# Approximate values from a learned model for known or invented materials

| formula | space group | theory | result |
|---|---|---|---|
| MnSnSO6 | P321, no. 150 | ML-r²SCAN+U and HSE06 | largest longitudinal d 1.8 pC/N |
| Mg2Ge2AsP3 | C2 | ML-r²SCAN+SOC | valence spin splitting coefficient α 0.1460 eV Å |